Surrogate-model predictions for materials that may not exist (not first-principles results).

When P21/m ZrS3(001) on Fm-3m Rb2PbCl6(111) is calculated with ML-r²SCAN+rVV10 with HSE06 band edges, the ΔE_v (ZrS₃ relative to Rb₂PbCl₆) is 1.10 eV.
We ran ML-r²SCAN+rVV10 with HSE06 band edges on FeBO₃(0001) grown on CdTe(111)B and found that its ΔE_v (FeBO₃ relative to CdTe) is -2.62 eV.
When InSb(100) grown on Ba₃P₄(010) is calculated with ML-r²SCAN+rVV10 with HSE06 band edges, the ΔE_v (InSb relative to Ba₃P₄) is 0.43 eV.
When Fm-3m Na2Te(111) on Fm-3m CeO2(111) is calculated with ML-r²SCAN+rVV10 with HSE06 band edges, the ΔE_v (Na₂Te relative to CeO₂) is 2.10 eV.